These calculated values have been blurred a little, so none is exact.

In approximate r2SCAN, the activation energy of diffusion associated with the rhenium–vacancy pair moving on the tungsten sublattice in W (Im-3m, bcc) (remark: The final single points moved r2SCAN's barrier by +0.27 eV, so it depends on the k-points, or on which electronic state a run finds) is 5.22 eV.
The table lists the approximate r2SCAN binding energy (positive if they attract) (B_N(-2) + O_N(+1) → B_N–O_N(-1)) for a boron-on-nitrogen antisite defect next to an oxygen-on-nitrogen substitution in h-BN (P63/mmc) as about 2.26 eV.
Approximate HSE06 binding energy (positive if they attract) (Ti_Al(-1) + Zr_Al(0) → Ti_Al–Zr_Al(-1)) for a titanium-on-aluminum substitution next to a zirconium-on-aluminum substitution in alpha-Al2O3: 1.06 eV.
The table lists the approximate HSE06 partition energy (inside Al0.5Ga0.5As less inside GaAs) for the Al0.5Ga0.5As/GaAs(001) heterostructure with an interfacial As atom replaced by P (1.56×10¹⁴ atoms/cm²) as -0.10 eV.
Property: hole barrier from the lower sheet into the upper; system: monolayer W0.25Mo0.75Se2 stacked on monolayer HfNCl (remark: this method failed a lab check: barrier for holes); approximate r²SCAN+rVV10 with HSE06 band edges value: about -2.0 eV.
At the approximate r²SCAN+rVV10 with HSE06 band edges level, the electron barrier from the lower sheet into the upper for monolayer ZrSe2 stacked on monolayer WSTe (remark: unreliable, as it has next to no gap) is -1.27 eV.
Approximate dielectric-dependent hybrid + spin-orbit coupling hole barrier from the first layer into the second for a Bi0.5La0.5AlO3/LaLu0.25Al0.75O3 heterostructure grown on LaAl0.75Lu0.25O3(001): 0.1 eV.
This section concerns a carbon-on-nitrogen substitution next to a calcium-on-aluminum substitution in wurtzite AlN (P63mc), whose lowest energy found relative to the nearest pair (charge -2, 3.08 Å apart) in approximate r2SCAN is about -0.98 eV.
At the approximate HSE06 + spin-orbit coupling level, the electron barrier from the first layer into the second for Zn0.625Mg0.375Te/In0.1875Al0.8125Sb on InP0.5625Sb0.4375(110) (remark: this method failed a lab check: barrier for electrons) is about 0.06 eV.
For N in place of Ge or Si at the interface of Si0.5Ge0.5 on Si(110) (1.19×10¹⁴ per cm²) (remark: another sort of site lies lower; the alloy is an ordered stand-in), the segregation energy (from the interior of Si0.5Ge0.5) expected from approximate r2SCAN is about 0.01 eV.
In the case of monolayer ZrS3 stacked on monolayer ZrNCl, the electron barrier from the lower sheet into the upper from approximate r²SCAN+rVV10 with HSE06 band edges is -0.1 eV.
Based on approximate r²SCAN+rVV10 with HSE06 band edges, the hole barrier from the lower sheet into the upper for Mo0.75W0.25S2 on SiH (remark: this method failed a lab check: barrier for holes) is estimated at about 0.75 eV.
In the case of F on O's site next to Sc on Zr's site in monoclinic ZrO2 (P21/c), the lowest energy found relative to the nearest pair (charge 0, 5.02 Å apart) from approximate r2SCAN is 0.25 eV.
